Output of a DFT surrogate for real and hypothetical materials (not calculations).

Task: estimate the ML-r2SCAN meta-GGA result for the Ca3Y/Al2O3 interface, with 4.5 interfacial O atoms per nm² (remark: a learned potential made the glass).
Answer: unrelaxed work of separation 2.80 J/m²

Task: estimate the ML-r2SCAN meta-GGA result for Au3Ga on amorphous SiO2 (remark: a learned potential made the glass).
Answer: unrelaxed work of separation 0.14 J/m²

Task: estimate the ML-r2SCAN meta-GGA result for the largely disordered Sc3Ni/ZrO2 interface, with 2 interfacial O atoms per nm² (remark: a learned potential made the glass).
Answer: unrelaxed work of separation 4.94 J/m²

Task: estimate the ML-r2SCAN meta-GGA result for the crystalline W3ZrC4/ZrO2 interface (remark: a learned potential made the glass).
Answer: unrelaxed work of separation 1.95 J/m²

Task: estimate the ML-r2SCAN meta-GGA result for crystalline W3Ni on amorphous Al2O3 (remark: a learned potential made the glass).
Answer: unrelaxed work of separation 2.50 J/m²

Q: What does ML-r2SCAN meta-GGA give for the HfRh/Al2O3 interface (remark: a learned potential made the glass)?
A: The unrelaxed work of separation is 2.95 J/m².

Task: estimate the ML-r2SCAN meta-GGA result for the crystalline IrNi/Al2O3 interface, with 4.5 interfacial O atoms per nm² (remark: a learned potential made the glass).
Answer: unrelaxed work of separation 1.56 J/m²

Task: estimate the ML-r2SCAN meta-GGA result for Mo3Ga on amorphous SiO2 (remark: a learned potential made the glass).
Answer: unrelaxed work of separation 0.64 J/m²

Task: estimate the ML-r2SCAN meta-GGA result for Hf3Al on amorphous SiO2 (remark: a learned potential made the glass).
Answer: unrelaxed work of separation 2.62 J/m²

Task: estimate the ML-r2SCAN meta-GGA result for the Ga3Ba/HfO2 interface (remark: a learned potential made the glass).
Answer: unrelaxed work of separation 1.65 J/m²

Q: What does ML-r2SCAN meta-GGA give for crystalline Zr3AlN4 on amorphous Al2O3 (remark: a learned potential made the glass)?
A: The unrelaxed work of separation is 1.90 J/m².

Task: estimate the ML-r2SCAN meta-GGA result for the largely disordered NiSr/SiO2 interface (remark: a learned potential made the glass).
Answer: unrelaxed work of separation 2.73 J/m²